{"compound": "LaPd2In7", "space_group": "I4/mmm", "method": "ML-r2SCAN", "square root of the mean-square Fermi velocity [×10⁵ m/s]": 8.1}
{"compound": "BaMgCu10", "space_group": "Pmmm", "method": "ML-r2SCAN", "square root of the mean-square Fermi velocity [×10⁵ m/s]": 6.21}
{"compound": "MgZr4Zn3Fe4Sb4", "space_group": "F-43m", "method": "ML-r2SCAN", "square root of the mean-square Fermi velocity [×10⁵ m/s]": 2.29}
{"compound": "LaPrTi8AsN8", "space_group": "P3m1", "method": "ML-r2SCAN", "square root of the mean-square Fermi velocity [×10⁵ m/s]": 3.13}
{"compound": "MgNiCa", "space_group": "Fddd", "method": "ML-r2SCAN", "square root of the mean-square Fermi velocity [×10⁵ m/s]": 4.54}
{"compound": "CrCo2Pd6", "space_group": "Fmmm", "method": "ML-r2SCAN", "square root of the mean-square Fermi velocity [×10⁵ m/s]": 4.47}
{"compound": "FeGaIrZn", "space_group": "F-43m", "method": "ML-r2SCAN", "square root of the mean-square Fermi velocity [×10⁵ m/s]": 5.10}
{"compound": "Zr2N", "space_group": "P63/mmc", "method": "ML-r2SCAN", "square root of the mean-square Fermi velocity [×10⁵ m/s]": 3.40}
{"compound": "ScPdZn4", "space_group": "P6/mmm", "method": "ML-r2SCAN", "square root of the mean-square Fermi velocity [×10⁵ m/s]": 6.25}
{"compound": "Sc2Zn2Ge", "space_group": "P4/mbm", "method": "ML-r2SCAN", "square root of the mean-square Fermi velocity [×10⁵ m/s]": 4.40}
{"compound": "La5Zn3Cu6NiPd3", "space_group": "Fmmm", "method": "ML-r2SCAN", "square root of the mean-square Fermi velocity [×10⁵ m/s]": 4.23}
{"compound": "Ni9Sn2PtRh", "space_group": "R3", "method": "ML-r2SCAN", "square root of the mean-square Fermi velocity [×10⁵ m/s]": 2.21}